Estimated by a model fitted to DFT

Formula	Functional	Remark	Interfacial work of separation [J m-2]
P6_3/mmc CuS(0001)/I4/mmm HfH2(112) junction	estimated r²SCAN+rVV10	-	2.6
Fm-3m Pt(111)/Pm-3m YbHg(111) junction	estimated r²SCAN+rVV10	-	3.4
Rh(111) on HfC(110) (rock salt structure)	estimated r²SCAN+rVV10	this method has passed no lab check, and failed one on pairs that react	5.12
P6_3/mmc CuS(0001)/I4/mmm Rb2CaH4(001) junction	estimated r²SCAN+rVV10	this method failed a lab check: work of separation	0.75